Estimates, from a fitted model

For each compound: ML-estimated H_V [GPa]; ML-estimated modulus of rigidity [GPa]; ML-estimated atomic volume [Å^3]; ML-estimated bulk modulus K [GPa]; ML-estimated highest phonon frequency [cm⁻¹]
erbium tantalum boride ErTaB4: 20 209 10.33 242 849
tantalum vanadium silicide Ta2V2.03Si1.97: 14 123 14.57 211 472
Y4Co3Pd: 2.9 29.3 20.0 84 198
Ca2Mg2Fe4SiGe4: 6.2 49.8 17.29 84 349
niobium selenide NbSe: 4.6 78 17.61 142 263
Cu2SiO4: 7.4 54 10.56 96 955
CeRh3B0.13C0.87: 5.1 56 14.47 187 575
Ti1.06Nb0.9B0.02Cr4.02: 9 80 13.85 206 412